Surrogate-model predictions

Pnma LaInO3(110) on Fd-3m Ge(110) | ML-predicted r2SCAN+rVV10 | work of separation 1.49 J m⁻²
tetragonal NaMgAs(101) covered by orthorhombic V3B4(001) | ML-predicted r2SCAN+rVV10 (remark: this method failed a lab check: work of separation) | work of separation 1.54 J m⁻²
P6/mmm AlB2(10-12) on Pm-3m BaZrO3(110) | ML-predicted r2SCAN+rVV10 (remark: this method failed a lab check: work of separation) | work of separation 1.52 J m⁻²
P63/mmc CuScO2(11-20) on Ibam SiS2(110) | ML-predicted r2SCAN+rVV10 | work of separation 0.46 J m⁻²